Estimates, from a fitted model

ML-estimated band-gap energy [electron-volts]
Na2AlN5O15, 4.5
Ba2PSbS5, 2.5
Sn2SbO1.63Te0.37I3, 1.5
CsScSe2, 2.4
MgCd2As0.1P1.9, 1.3
Cs2NaAuBr6, 1.5
K5Mn2Br9, 4.5
Li3GdSb2, 0.60
Sr2ZnBr2O2 [I4/mmm], 3.5
Li3CaTiN3, 2.7
K2PdN2 [P-3m1], 1.1
SrZn2As1.94Si0.06 [I4/mmm], 0.9
Al0.84Ga0.4As0.6P0.16, 1.4
SrSmCuSe3, 2.0
Ge0.25Pb0.75O2 [P42/mnm], 1.7
Ba2GeO3F2, 5.5